In<sub>0.3125</sub>Al<sub>0.6875</sub>As<sub>0.75</sub>Sb<sub>0.25</sub>/InP heterojunction on InP(001) by ML-HSE06+SOC (remark: this method failed a lab check) => electron barrier from the first layer into the second -0.54 eV